ML-r2SCAN+rVV10 gives single-layer SnS2 contacted by Ru(10-11) an ideal work of separation (unrelaxed) of 7.2 J m-2. ML-r2SCAN+rVV10 gives single-layer HfS2 contacted by MoSi2(110) an ideal work of separation (unrelaxed) of 0.8 J m-2. ML-r2SCAN+rVV10 predicts that monolayer SnS on HfSiS has an ideal work of separation (unrelaxed) of 0.3 J m-2. ML-r2SCAN+rVV10 predicts that monolayer α-In2Se3 (tetrahedral In down) on TiTe2 has an ideal work of separation (unrelaxed) of 0.2 J m-2. ML-r2SCAN+rVV10 gives single-layer PtS2 contacted by Ag(111) an ideal work of separation (unrelaxed) of 0.9 J m-2. ML-r2SCAN+rVV10 gives single-layer MoSSe (Se side down) contacted by Hf(0001) an ideal work of separation (unrelaxed) of 2.1 J m-2. ML-r2SCAN+rVV10 gives monolayer GaS on MoSi2(110) an ideal work of separation (unrelaxed) of 0.6 J m-2. ML-r2SCAN+rVV10 predicts that single-layer ZrS2 contacted by Cd(0001) has an ideal work of separation (unrelaxed) of 0.6 J m-2. ML-r2SCAN+rVV10 gives single-layer BiOI contacted by RhTe2 an ideal work of separation (unrelaxed) of 0.2 J m-2. ML-r2SCAN+rVV10 predicts that single-layer Bi2Te3 contacted by Ir(110) has an ideal work of separation (unrelaxed) of 3.1 J m-2. ML-r2SCAN+rVV10 predicts that single-layer α-In2Se3 (tetrahedral In down) contacted by Re(0001) has an ideal work of separation (unrelaxed) of 3.0 J m-2. ML-r2SCAN+rVV10 gives single-layer TiS3 contacted by AuAl2(111) an ideal work of separation (unrelaxed) of 1.7 J m-2. ML-r2SCAN+rVV10 gives single-layer WSe2 contacted by IrTe2 an ideal work of separation (unrelaxed) of 0.3 J m-2. ML-r2SCAN+rVV10 predicts that single-layer α-In2Se3 (octahedral In down) contacted by Td-MoTe2 has an ideal work of separation (unrelaxed) of 0.3 J m-2. ML-r2SCAN+rVV10 predicts that monolayer WS2 on Mo(111) has an ideal work of separation (unrelaxed) of 1.6 J m-2. ML-r2SCAN+rVV10 predicts that single-layer Sb2Te3 contacted by AuIn2(111) has an ideal work of separation (unrelaxed) of 0.5 J m-2. ML-r2SCAN+rVV10 gives single-layer WS2 contacted by ZrTe2 an ideal work of separation (unrelaxed) of 0.3 J m-2. ML-r2SCAN+rVV10 predicts that monolayer PbI2 on Pd(111) has an ideal work of separation (unrelaxed) of 1.1 J m-2. ML-r2SCAN+rVV10 predicts that monolayer α-In2Se3 (octahedral In down) on PtTe2 has an ideal work of separation (unrelaxed) of 0.4 J m-2. ML-r2SCAN+rVV10 gives single-layer BiOI contacted by Sb(01-12) an ideal work of separation (unrelaxed) of 0.3 J m-2. ML-r2SCAN+rVV10 predicts that monolayer TiS3 on Ru(0001) has an ideal work of separation (unrelaxed) of 3.0 J m-2. ML-r2SCAN+rVV10 predicts that single-layer SnO contacted by VTe2 has an ideal work of separation (unrelaxed) of 0.2 J m-2. ML-r2SCAN+rVV10 gives single-layer HfSe2 contacted by Au(111) an ideal work of separation (unrelaxed) of 0.6 J m-2. ML-r2SCAN+rVV10 predicts that single-layer PtS2 contacted by Nb2CS2 has an ideal work of separation (unrelaxed) of 0.3 J m-2. ML-r2SCAN+rVV10 gives single-layer GaS contacted by Sn(100) an ideal work of separation (unrelaxed) of 0.3 J m-2. ML-r2SCAN+rVV10 predicts that single-layer WSSe (S side down) contacted by graphite has an ideal work of separation (unrelaxed) of 0.3 J m-2. ML-r2SCAN+rVV10 gives monolayer PdS2 on Y(0001) an ideal work of separation (unrelaxed) of 6.1 J m-2. ML-r2SCAN+rVV10 gives single-layer MoTe2 contacted by Ag(110) an ideal work of separation (unrelaxed) of 0.8 J m-2. ML-r2SCAN+rVV10 gives single-layer GaSe contacted by Au(111) an ideal work of separation (unrelaxed) of 0.5 J m-2. ML-r2SCAN+rVV10 predicts that monolayer α-In2Se3 (tetrahedral In down) on HfN(100) has an ideal work of separation (unrelaxed) of 2.1 J m-2. ML-r2SCAN+rVV10 predicts that single-layer PdSe2 contacted by Cu(100) has an ideal work of separation (unrelaxed) of 2.0 J m-2.